Machine-learning estimates, not calculations

ML-r2SCAN+rVV10 predicts that the Ta2O5(111)–Ce(001) interface (remark: this method failed a lab check: a work of adhesion's change between two substrates) has a work of interfacial separation per unit area of 2.17 J/m^2.

ML-r2SCAN+rVV10 gives cubic LaRh2(100) on an orthorhombic CdP2(100) substrate (remark: this method failed a lab check: work of separation) an interface separation energy of 2.26 J/m^2.

ML-r2SCAN+rVV10 predicts that cubic YNi2(100) on a tetragonal Ta5Si3(211) substrate has an interface separation energy of 3.77 J/m^2.

ML-r2SCAN+rVV10 predicts that rhombohedral GaBO3(10-11) on an orthorhombic Ca2SnO4(101) substrate has an interface separation energy of 1.1 J/m^2.

ML-r2SCAN+rVV10 gives cubic Fe(110) on a cubic YIr2(100) substrate an interface separation energy of 3.84 J/m^2.

ML-r2SCAN+rVV10 gives cubic TiN(100) on a cubic Li(110) substrate an interface separation energy of 1.48 J/m^2.

ML-r2SCAN+rVV10 predicts that hexagonal TaSi2(0001) on a hexagonal LaSeF(0001) substrate (remark: this method failed a lab check: work of separation) has an interface separation energy of 1.32 J/m^2.

ML-r2SCAN+rVV10 gives I4/mmm MoSi2(001) on P4/mmm FePd(101) an interface separation energy of 3.78 J/m^2.

ML-r2SCAN+rVV10 predicts that cubic MgAu(110) on a cubic Ca3SnO(100) substrate (remark: this method failed a lab check: work of separation) has an interface separation energy of 1.07 J/m^2.

ML-r2SCAN+rVV10 predicts that tetragonal TiSb2(101) on a cubic HoAs(100) substrate has an interface separation energy of 0.98 J/m^2.

ML-r2SCAN+rVV10 predicts that Pnma PdSi(101) on P-3m1 La2O2S(0001) (remark: this method failed a lab check: work of separation) has an interface separation energy of 1.08 J/m^2.

ML-r2SCAN+rVV10 predicts that Pm-3m LaZn(110) on Fd-3m YPt2(100) has an interface separation energy of 2.9 J/m^2.

ML-r2SCAN+rVV10 predicts that Fm-3m Cu(110) on P4/nmm ZrSiS(001) has an interface separation energy of 1.47 J/m^2.

ML-r2SCAN+rVV10 predicts that Cmcm SrSn(001) on Cmcm ScGe(001) has an interface separation energy of 1.04 J/m^2.

ML-r2SCAN+rVV10 gives tetragonal Mo5Si3(101) on a rhombohedral LiPb(11-20) substrate an interface separation energy of 1.88 J/m^2.

ML-r2SCAN+rVV10 predicts that hexagonal PtSb(10-11) on a cubic ScAuSn(100) substrate (remark: this method failed a lab check: work of separation) has an interface separation energy of 2.46 J/m^2.

ML-r2SCAN+rVV10 gives monoclinic Ba2TiO4(001) on a cubic KHgF3(110) substrate an interface separation energy of 0.78 J/m^2.

ML-r2SCAN+rVV10 gives hexagonal Tc(0001) on a tetragonal CaMoO4(112) substrate (remark: this method failed a lab check: work of separation) an interface separation energy of 1.28 J/m^2.

ML-r2SCAN+rVV10 predicts that orthorhombic Cr3C2(100) on a tetragonal Bi2OS2(001) substrate (remark: this method failed a lab check: work of separation) has an interface separation energy of 2.43 J/m^2.

ML-r2SCAN+rVV10 predicts that Pmc21 AlGaN2(100) [wurtzite (11-20)] on Fm-3m CaSe(100) has an interface separation energy of 0.62 J/m^2.

ML-r2SCAN+rVV10 predicts that the YAlO3(010)–Pt3Sn(111) interface (remark: this method failed a lab check: a work of adhesion's change between two substrates) has a work of interfacial separation per unit area of 2.19 J/m^2.

ML-r2SCAN+rVV10 predicts that tetragonal IrO2(100) on a hexagonal Nb2GaC(10-10) substrate has an interface separation energy of 3.16 J/m^2.

ML-r2SCAN+rVV10 gives tetragonal Ta2Ni(110) on a cubic Cr(100) substrate an interface separation energy of 4.11 J/m^2.

ML-r2SCAN+rVV10 predicts that hexagonal Mg(10-10) on a cubic LaMg(110) substrate has an interface separation energy of 1.51 J/m^2.

ML-r2SCAN+rVV10 predicts that cubic BaF2(110) on a rhombohedral RbDyO2(10-14) substrate has an interface separation energy of 0.59 J/m^2.

ML-r2SCAN+rVV10 predicts that Fm-3m K2Te(110) on P-4m2 AlGaAs2(100) [zincblende (110)] has an interface separation energy of 0.61 J/m^2.

ML-r2SCAN+rVV10 predicts that cubic Ni(100) on a cubic ZrO2(110) substrate (remark: this method failed a lab check: work of separation) has an interface separation energy of 1.94 J/m^2.

ML-r2SCAN+rVV10 predicts that rhombohedral SrSn2As2(0001) on a monoclinic LuNbO4(22-1) substrate (remark: this method failed a lab check: work of separation) has an interface separation energy of 0.46 J/m^2.

ML-r2SCAN+rVV10 gives rhombohedral NaRhO2(0001) on a cubic ZnS(110) substrate an interface separation energy of 0.59 J/m^2.

ML-r2SCAN+rVV10 predicts that orthorhombic Ni2Ge(100) on a rhombohedral NaRhO2(0001) substrate (remark: this method failed a lab check: work of separation) has an interface separation energy of 0.98 J/m^2.

ML-r2SCAN+rVV10 predicts that orthorhombic Co2Si(100) on an orthorhombic Ta5B6(010) substrate has an interface separation energy of 6.25 J/m^2.

ML-r2SCAN+rVV10 gives the Sn-terminated Zr2SnC(0001)–Rh(111) interface (remark: this method has passed no lab check, and failed one on pairs that react) a work of interfacial separation per unit area of 3.77 J/m^2.